Estimates, from a fitted model

compound | ML-estimated fundamental gap [eV]
AgInTe2O6 (Pnma) = 3.42
KH3B0.1C1.9S3 = 2.98
LiHoCrPb2S7 = 1.02
copper cadmium oxide Cu0.2Cd0.8O = 1.96
LiCaP0.93V0.07O4 = 4.83
sodium rhodium fluoride Na2RhF6 = 2.26
AlSb0.9As0.1 = 1.61
EuHoGeSe3 = 1.48
Au6PS4.9Se0.1Cl = 1.88
K6Mg6Co4N3F17 = 3.71
LiSiH6 (Cmce) = 6.18
scandium gallium telluride ScGaTe3 = 0.68
Ni5Te4Br2B0.6O11.4 = 3.00
N1.9O0.1 = 6.36
Ag3Sb0.1As0.9S3 = 2.05
zinc molybdenum tungsten oxide Zn2Mo2.7W0.3O8 = 1.71
AsHSIBr = 2.30
KZnP3O9 (Pbcm) = 6.96
AgYSiTe4 (P2_1/c) = 1.11
chromium rhenium oxide Cr0.7Re0.3O2 (P4_2/mnm) = 0.97
RhB(SbO3)2 = 2.01
NaNd(PSe3)2 = 1.98
sodium yttrium aluminum selenide NaYAl2Se5 = 2.77
Cs19Cd7H19S19C4N4 = 2.92
Cd6O5F2 = 2.93
Sr8.007Ge2.043Bi7.949Se4.8Te19.2 = 0.38
aluminum indium copper selenide Al0.51In0.49CuSe2 = 1.66
nickel iron oxide Ni0.9Fe0.1O = 3.72
BaSiAg2Te4 = 1.30
K2GeI6 = 1.41
KSi2As3 = 1.34
thallium rubidium chromium telluride Tl0.2Rb0.8CrTe2 = 0.55